A fitted model's guesses for real and hypothetical materials (not simulated directly):

ML-r2SCAN meta-GGA gives monoclinic HfNb11N12(10-1) (space group C2) a work function of 3.51 eV.

ML-r2SCAN+rVV10 predicts that the (12-32) surface of La7SbO12 (space group R-3) has a surface energy of 0.85 J/m2.

an ML model of the study of adsorption in HSE06 (starting from r2SCAN's structures) predicts that the (001) surface plane of orthorhombic BaZrO3 (barium zirconate) (space group Pnma) has an adsorption energy of H by HSE06 of 0.86 eV.

ML-r2SCAN meta-GGA gives monoclinic SmAu2Ga2 (space group C2/m) a bulk modulus of 101 GPa.

ML-r2SCAN meta-GGA predicts that monoclinic Zr2CoPdCu(010) (space group P21/m) has a surface energy of 1.76 J/m2.

ML-r2SCAN+rVV10 gives a-AlTaNbOx (Al:Ta:Nb = 79:15:6) (remark: a learned potential made the glass) a Young's modulus of 146 GPa.

ML-HSE06 + spin-orbit coupling gives the Ga0.125In0.875As/In0.375Al0.625As0.6875Sb0.3125 heterojunction, coherently strained to (001)-oriented InP (remark: this method failed a lab check) an electron barrier from the first layer into the second of 0.96 eV.

ML-r2SCAN with HSE06's shift predicts that a-AlHfLaOx (Al:Hf:La = 75:15:10) (remark: a learned potential made the glass; this method failed a lab check) has an estimated Tauc gap of 6.12 eV.

ML-HSE06 hybrid DFT gives orthorhombic LaAlSi2O7 (space group P212121) an estimated band gap of 6.83 eV.

ML-r2SCAN+rVV10 predicts that tetragonal RbTlInGaSe4 (space group I-42m) (remark: without LO-TO splitting) has a highest zone-center phonon frequency of 261 cm-1.

ML-r2SCAN+rVV10 predicts that a-Al-P-O-N (cation ratio Al:P = 77:23, N/(N+O) = 0.3) (remark: a learned potential made the glass) has a formation energy of -2.46 eV/atom.

ML-r2SCAN+rVV10 with HSE06 band edges predicts that Pd(001) on Ta2O5(100) (B-type pentoxide structure) has an electron barrier of 1.10 eV.

ML-r2SCAN meta-GGA predicts that cubic Cs3OCl (space group Pm-3m) has a mean lattice thermal conductivity with one isotope of each element at 300 K by the Boltzmann equation in r2SCAN of 0.68 W/(m K).

ML-r2SCAN meta-GGA gives rhombohedral ThZnPN (space group R-3m) a formation energy of -1.34 eV/atom.

ML-r2SCAN+rVV10 predicts that a-GeNaSiSrOx (Ge:Na:Si:Sr = 41:32:15:12) (remark: a learned potential made the glass) has a density of 3.64 g/cm³.

ML-r2SCAN+rVV10 with HSE06 band edges predicts that the Ta2Se/1L-WSi2N4 contact (remark: this method failed a lab check) has an electron barrier of 0.84 eV.

ML-r2SCAN meta-GGA gives cubic Zr4Sc3Ti2Ir9(110) (space group Pm-3m) a surface energy of 1.58 J/m2.

ML-r2SCAN+rVV10 gives triclinic Ga2Co2Ag8SnSe13 (space group P-1) (remark: without LO-TO splitting) a highest zone-center phonon frequency of 272 cm-1.

ML-r2SCAN+rVV10 gives bilayer MnBr2 (remark: this method failed a lab check) a work of separation of 0.195 J/m².

ML-r2SCAN+rVV10 predicts that a-In–Te–Se–S (22 at.% In, 17 at.% Te, 6 at.% Se and 55 at.% S) (remark: a learned potential made the glass) has a density of 4.31 g/cm³.

ML-HSE06 + spin-orbit coupling predicts that AlN/In0.25Al0.75N on AlN(10−10) (remark: this method failed a lab check) has a hole barrier from the first layer into the second of -0.67 eV.

ML-r2SCAN+rVV10 gives orthorhombic Mg2Cd3SnTe6 (space group Pmc21) a formation energy of -0.61 eV/atom.

ML-r2SCAN, from the Fermi surface predicts that orthorhombic Ba2SnCd6 (space group Fmmm) has a mean plasma frequency of 3.51 eV.

an ML model of a dielectric-dependent hybrid + spin-orbit coupling gives the AgNbO3/KNb0.75Ta0.25O3 heterojunction, coherently strained to (001)-oriented GdScO3 (remark: this method failed a lab check) an electron barrier from the first layer into the second of 0.05 eV.